Note: every value here is a machine-learned estimate of the named method's result; none was calculated or measured. Some random noise has been added.

Estimated binding energy (positive if they attract) (between neutral defects) for a Sn substitutional on Zn next to an Au interstitial (Sn_Zn–Au_i) in zinc blende ZnSe (F-43m) (estimated hybrid DFT (HSE06)): about 2.40 eV.
For the Hf-Ga pair (HfAl–GaAl) in θ-Al2O3, the estimated hybrid DFT (HSE06) pairing energy (> 0 is attractive) for neutral pair from neutral constituents is about 1.14 eV.
Result for As on O's site next to Ti on Al's site in α-Al2O3 (R-3c), estimated hybrid DFT (HSE06) level, Eb (neutral defects, positive means attraction): 4.98 eV.
Turning to the lanthanum-on-Te substitution as a nearest neighbour of a single aluminum adatom in monolayer MoTe2 (remark: all defects neutral), the estimated hybrid DFT (HSE06) defect-defect binding energy amounts to 1.53 eV.
With estimated hybrid DFT (HSE06), the pairing energy (isolated neutral defects minus neutral pair, positive if bound) for the W vacancy in the first coordination shell of the Si_W substitutional defect in monolayer WSe2 is about 0.73 eV.
If you need the neutral-state binding energy for a pair of adjacent defects in monolayer WSe2 comprising the Bi_Se substitutional defect and a single fluorine adatom, estimated hybrid DFT (HSE06) gives 1.57 eV.
Our estimated hybrid DFT (HSE06) estimate of the binding energy of the complex (positive means attraction) for neutral defects for the (C_Ga–Bi_N) defect complex in wurtzite gallium nitride is 2.2 eV.
Within estimated hybrid DFT (HSE06), the binding energy (positive if they attract) (between neutral defects) for interstitial Hf next to interstitial Hf in theta-Al2O3 (C2/m) comes to 0.1 eV.
Property: binding energy (positive if they attract) (between neutral defects); system: a defect pair of an O dopant on an As site and a vanadium dopant on a Ga site in CuAu-type In<sub>0.5</sub>Ga<sub>0.5</sub>As (modeled as an ordered alloy); estimated hybrid DFT (HSE06) value: 1.2 eV.
The estimated hybrid DFT (HSE06) number for the Eb (isolated defects minus complex) for neutral defects of the B-Sb pair (B_Ce–Sb_O) in ceria (CeO2) (Fm-3m, No. 225) is 4.96 eV.
Entry for a carbon interstitial complexed with manganese substituting for zirconium in zircon (ZrSiO₄): estimated hybrid DFT (HSE06) binding energy (positive if they attract) (between neutral defects) = about 4.0 eV.
With exchange and correlation described by estimated hybrid DFT (HSE06), the binding energy Eb (positive = bound) for neutral defects for the vacancy–Bi complex (V_Ga–Bi_Ga) in cubic gallium(III) arsenide is 1.89 eV.
[estimated hybrid DFT (HSE06)] The association energy for neutral pair from neutral constituents (isolated defects minus complex) for the Ta–Ti complex (Ta<sub>i</sub>–Ti<sub>i</sub>) in zinc-blende silicon carbide is 2.5 eV.
Estimated hybrid DFT (HSE06) | substitutional cadmium on the tungsten site paired with substitutional fluorine on the sulfur site in tungstenite (tungsten disulphide) (P6_3/mmc) | binding energy (neutral defects, positive means attraction) | 2.6 eV
System: the bismuth–niobium complex (Bi_O–Nbᵢ) in cubic yttrium(III) oxide (Ia3̄); functional: estimated hybrid DFT (HSE06); binding energy of the complex (neutral defects, isolated defects minus complex): 3.8 eV.
The estimated hybrid DFT (HSE06) value of the binding energy Eb (positive = bound) for neutral defects for the (H_i–Au_B) defect complex in c-BN is 3.46 eV.
The estimated hybrid DFT (HSE06) value of the binding energy (positive if they attract) (between neutral defects) for interstitial Ru next to interstitial Sc in zinc-blende CdTe (F-43m) is about 2.50 eV.
